At the ML model of a dielectric-dependent hybrid with spin–orbit coupling level, the β-Al<sub>0.75</sub>In<sub>0.5</sub>Ga<sub>0.75</sub>O<sub>3</sub>–β-Al<sub>1.5</sub>In<sub>0.25</sub>Ga<sub>0.25</sub>O<sub>3</sub> heterointerface grown on β-Al<sub>0.75</sub>In<sub>0.25</sub>GaO<sub>3</sub>(010) (remark: this method failed a lab check) shows an electron barrier from the first layer into the second of 1.03 eV.
At the ML-r2SCAN+rVV10 level, P4/nmm LiOH(001) on R-3m CaCN2(11-20) (remark: this method failed a lab check) shows a work of separation of 0.56 J/m².
According to ML-r2SCAN with HSE06 band edges, scandium-site zirconium in A-type scandia (growth conditions giving the lowest defect formation energy) (remark: further charges may be stable) has a formation energy with Fermi level in mid gap of -0.95 eV.
At the ML-DFT-r2SCAN level, a Co<sub>3</sub>Ni<sub>3</sub>Cu(01-15) slab (R-3m) shows a work function of 4.87 eV.
At the ML-DFT-r2SCAN level, a Be<sub>3</sub>PdF<sub>8</sub>(0001) slab (R-3) shows an ionization potential of 8.06 eV.
According to ML-DFT-HSE06, Na<sub>7</sub>O<sub>2</sub>At<sub>3</sub> (I4/mmm) has an electronic permittivity of 3.50.
At the ML-DFT-r2SCAN level, Sc<sub>3</sub>Ag<sub>2</sub>Ga<sub>4</sub> (C2/m) shows a plasma frequency of 3.61 eV.
According to ML-DFT-r2SCAN, MgBi2O4 (Cmcm) has an electronic permittivity by r2SCAN of 6.12.
According to ML-r2SCAN+rVV10, MgLa<sub>2</sub>Te<sub>4</sub> (I-4) has a static permittivity of 21.2.
According to ML-DFT-r2SCAN, GaSi<sub>2</sub> (I4/mmm) has a plasma energy in r2SCAN of 7.76 eV.
According to ML-r2SCAN+rVV10 with HSE06 band edges, titanium nitride (100)/Mg<sub>4</sub>Ta<sub>2</sub>O<sub>9</sub>(0001) (remark: this method failed a lab check) has an electron barrier of 1.44 eV.
According to ML-DFT-r2SCAN, amorphous lanthanum-titanium-zirconium alloy (45 at.% La, 42 at.% Ti and 13 at.% Zr) (remark: a learned potential made the glass; the modulus is about 15% above a fully relaxed glass's) has a Young's modulus of 37.1 GPa.
At the ML-r2SCAN+rVV10 level, Tl<sub>3</sub>TaTeS<sub>3</sub> (P-1) shows a hole mass of 1.21 m_e.
At the ML-DFT-r2SCAN level, Ba<sub>4</sub>CoFeSb<sub>4</sub> (Pnma) shows an estimated band gap of 0.22 eV.
At the ML-DFT-r2SCAN level, TiNi2Ir (P4/mmm) shows a plasma frequency of 3.95 eV.
According to ML-DFT-r2SCAN, W<sub>2</sub>RhPt<sub>3</sub> (Cm) has an estimated band gap of 0.00 eV.
At the ML-r2SCAN+rVV10 level, MgSe<sub>2</sub>(100)/strontium zinc oxysulfide (110) [Cmcm], coincidence cell 2 (remark: this method failed a lab check) shows a work of separation of 0.98 J/m².
At the ML-r2SCAN+rVV10 with HSE06 band edges level, Pnnm PtGe2(010) on Fm-3m SrSe(100) (remark: this method failed a lab check) shows an electron barrier of 1.08 eV.
At the ML-DFT-r2SCAN level, Pb and Ge on each other's sites in PbSn<sub>2</sub>Ge (I-42d) (charge: 0) shows an energy to exchange two nearby atoms of 0.11 eV.
At the ML-DFT-r2SCAN level, KSn<sub>3</sub>OsF<sub>3</sub> (Cmc2<sub>1</sub>) shows an electronic permittivity of 6.22.
According to ML-DFT-r2SCAN, Mg<sub>4</sub>ZrN<sub>4</sub> (P-1) has an estimated band gap of 1.79 eV.
At the ML-DFT-r2SCAN level, Si7PdS16 (R-3) shows a shear modulus of 15.3 GPa.
At the ML-DFT-r2SCAN level, the neutral osmium vacancy in MgTa<sub>3</sub>Os<sub>4</sub> (I4/mmm) (osmium chemical potential at its upper limit) shows a defect formation energy of 1.64 eV.
At the ML-r2SCAN+rVV10 with HSE06 band edges level, CuPd(110) on MgTiO3(10−14) (ilmenite structure) shows an electron barrier of 1.49 eV.